Surrogate-model predictions

According to surrogate HSE06, the nearest-neighbour pair of F occupying one C site and the O-on-Si substitution in 4H-SiC has a binding energy for all-neutral constituents of 3.73 eV.
According to ML-estimated HSE06, Ca on Sn's site next to P on Sn's site in rutile SnO2 (remark: shallow levels aren't counted) has a transition level below conduction band (0/-1) of 1.75 eV.
According to ML-r2SCAN, diffusing Te interstitials in charge state +4 in Cu2O (cuprite) has a hopping barrier for long-range diffusion of 1.17 eV.
According to ML-estimated HSE06, a complex of substitutional P on the W site and Hf occupying one W site at nearest-neighbour separation in 2H-WS2 has a binding energy (positive if they attract) (between neutral defects) of 0.37 eV.